Machine-learning estimates, not calculations

Calculations on P_Ru with a neighbouring V_Ru in Ru (hcp) with ML-predicted r2SCAN yield a hopping barrier for long-range diffusion of 1.77 eV. With surrogate HSE06, we obtain for the +1 state of Mo interstitial in InP (zinc-blende) a migration enthalpy of 1.11 eV. Calculations on As interstitial carrying total charge +3 in tetragonal ZrO2 with ML-r2SCAN yield a migration barrier of 1.9 eV. With estimated r2SCAN, we obtain for interstitial tantalum diffusion in LaAlO3 [R-3c] (rhombohedral, charge +3) a kinetic barrier to long-range diffusion of 1.99 eV. With ML-predicted HSE06, we obtain for the +2 state of Be atom at an interstitial site in BN (zinc-blende) an energy barrier for diffusion (excluding formation) of 1.23 eV. With ML-HSE06, we obtain for the interstitial Se atom in charge state 0 in Ga2O3 (β-phase) a rate-limiting migration barrier of 0.38 eV. Calculations on the interstitial Ag atom in the +2 charge state in Al2O3 [C2/m] (θ-phase) with ML-HSE06 yield a migration enthalpy of 0.38 eV. With ML-r2SCAN, we obtain for interstitial I diffusion in ZnTe [F-43m] (zinc-blende, charge +1) a rate-limiting migration barrier of 0.82 eV.